{"formula": "manganese metal (Mn)", "sg": "P4132", "case": "dilute solid solution of scandium", "xc": "ML-DFT-r2SCAN", "solution energy referenced to the solute's elemental chemical potential [eV]": 0.10}
{"formula": "MgBe2CdS4", "sg": "R3m", "xc": "ML-DFT-r2SCAN", "shear modulus μ [GPa]": 30.0}
{"formula": "Ti5TaC6", "sg": "C2/m", "case": "(110)-oriented surface", "xc": "ML-DFT-r2SCAN", "work function [eV]": 3.48}
{"formula": "Fe6Al2C", "sg": "Fm-3m", "xc": "ML-DFT-PBEsol", "shear modulus μ [GPa]": 82}